Surrogate-model predictions

Crystal & Method & Remark & Result \\
\hline
hexagonal AlB$_2$ (10$\bar{1}$2)/orthorhombic ScGe (111) interface & estimated r²SCAN+rVV10 & - & work of separation per unit area 2 J/m^2 \\
Fm-3m NaCl(100) on P63mc PbI2(0001) [4H polytype] & estimated r²SCAN+rVV10 & - & work of separation per unit area 0.2 J/m^2 \\
SrO (110) (rock salt structure) with a Ga (010) overlayer & estimated r²SCAN+rVV10 & this method failed a lab check: a work of adhesion's change between two substrates & interface separation energy 1.5 J/m^2 \\
cubic NbFeSb (110)/monoclinic BiSe$_2$ (100) interface & estimated r²SCAN+rVV10 & - & work of separation per unit area 2.6 J/m^2 \\
TiAl(101) on N-ended TaN(10−12) (tungsten carbide structure) & estimated r²SCAN+rVV10 & this method has passed no lab check, and failed one on pairs that react & interface separation energy 3.9 J/m^2 \\
cubic Cu$_3$VSe$_4$ (100)/cubic VFeSb (100) interface & estimated r²SCAN+rVV10 & - & work of separation per unit area 1.9 J/m^2 \\
cubic Rb$_3$AuO (110)/cubic InSb (110) interface & estimated r²SCAN+rVV10 & - & work of separation per unit area 0.4 J/m^2 \\
Cmcm LaRh(001) on R-3m Bi2Te3(0001) & estimated r²SCAN+rVV10 & this method failed a lab check: work of separation & work of separation per unit area 1.7 J/m^2 \\
orthorhombic TiGe$_2$ (010)/orthorhombic MgNb$_2$O$_6$ (100) interface & estimated r²SCAN+rVV10 & this method failed a lab check: work of separation & work of separation per unit area 0.8 J/m^2 \\
P4/mcc NbTe4(110) on P4/nmm SnO(001) & estimated r²SCAN+rVV10 & this method failed a lab check: work of separation & work of separation per unit area 0.2 J/m^2 \\
P4/nmm Ta2Se(001) on P-43m Cu3TaTe4(110) & estimated r²SCAN+rVV10 & this method failed a lab check: work of separation & work of separation per unit area 0.4 J/m^2 \\
cubic Au (111)/cubic TbZn (110) interface & estimated r²SCAN+rVV10 & - & work of separation per unit area 2.8 J/m^2 \\